Surrogate-model predictions

According to ML-HSE06, Si on Ge's site next to interstitial Ni in diamond-cubic Ge has a binding energy (positive if they attract) (Fermi level at mid-gap) of 0.1 eV.

At the surrogate HSE06 level, As on Si's site next to N on C's site in 3C-SiC shows a binding energy evaluated at mid-gap of -1.01 eV.

According to ML-HSE06, the Al_Hf-Li_Hf pair in monoclinic HfO2 [P21/c] has an association energy for Al_Hf(-1) + Li_Hf(-3) → Al_Hf–Li_Hf(-4) of -0.17 eV.

At the estimated HSE06 level, Na at a site normally held by Ga adjacent to a single Ga atom replacing N in wurtzite GaN shows an energy gain upon Ga_N(+3) + Na_Ga(-1) → Ga_N–Na_Ga(+2) of 5.12 eV.

According to ML-estimated r2SCAN, vacancy-assisted Ga on N sites (with V_N) carrying total charge +1 in Si2N2O (orthorhombic) has a kinetic barrier to long-range diffusion of 3.89 eV.

According to ML-estimated HSE06, a C_i interstitial next to interstitial O in monoclinic ZrO2 [P21/c] has a binding energy (positive if they attract) (C_i(+1) + O_i(-2) → C_i–O_i(-1)) of 1.06 eV.

At the ML-estimated HSE06 level, a complex of a P atom occupying a Si site and Sn on the Si site in beta-Si3N4 shows a binding energy of the pair in charge state -1 of 1.01 eV.

According to surrogate HSE06, C at a site normally held by N in the first coordination shell of Se at a site normally held by N in wurtzite AlN [P63mc] has a binding energy (positive if they attract) (C_N(0) + Se_N(+1) → C_N–Se_N(+1)) of 0.37 eV.